Learned estimates of DFT results for known or invented materials

Al$_{0.61}$Y$_{0.25}$Si$_{0.14}$O$_{1.57}$ glass
functional: ML-r2SCAN+rVV10
remark: a learned potential made the glass
material density: 3.61 g/cm³

amorphous Ge39Sn5As56
functional: ML-r2SCAN+rVV10
remark: a learned potential made the glass
material density: 5.17 g/cm³